According to ML-r²SCAN+rVV10, WOTe7Cl5 (Pcca) has a bulk modulus of 19.2 GPa.
At the ML-DFT (PBEsol) level, the (001) surface plane of TaAs (tantalum arsenide) (Pmmn) shows a surface energy of 0.85 J/m².
At the ML-HSE06 + SOC level, the CdS1−xTex (x = 0.75)/Hg0.4375Cd0.5Mg0.0625Te interface, pseudomorphic on CdTe(001) (remark: this method failed a lab check) shows a hole barrier from the first layer into the second of -0.24 eV.
According to ML-r²SCAN+rVV10, PdK2BrF3 (Amm2) (remark: without LO-TO splitting) has a highest zone-center phonon of 488 cm⁻¹.
At the ML-r²SCAN with hybrid band edges level, GaN covered by a-Zn0.6Y0.4O0.73N0.31 (remark: a learned potential made the glass; this method failed a lab check) shows an electron barrier of -0.07 eV.
According to ML-DFT (r2SCAN), YKO2 (C2/c) has a mean lattice thermal conductivity with one isotope of each element at 300 K by the Boltzmann equation in r2SCAN of 6.0 W/(m K).
At the ML-DFT (r2SCAN) level, PdSc6Te2 (Pnma) shows a phonon-limited resistivity at 300 K of 176 μΩ cm.
At the ML-r²SCAN+rVV10 with HSE06 band edges level, H_i in Cd3HgSe4 (Pmn21) (remark: further charges may be stable) shows a transition level above valence band (+1/0) of 1.13 eV.